# Approximate values from a learned model for possibly hypothetical materials

ML-r2SCAN run on tetragonal CsIO3 (I4cm, No. 108), temperature: 300 finished: isotope-pure κph at room temperature, averaged over directions (BTE, r2SCAN) = 0.9 W/m-K
ML-r²SCAN+rVV10 run on rhombohedral Zr2TeS2 (10-11) (R-3m, No. 166) finished: surface energy γ = 0.6 J/m2
ML-G0W0 with spin-orbit coupling run on monoclinic AgGaP2O7 (P2_1/c, No. 14) finished: estimated band gap = 6.1 eV
ML-r2SCAN run on trigonal TiNbPd (P-3m1, No. 164) finished: bulk resistivity at room temperature = 41 micro-ohm cm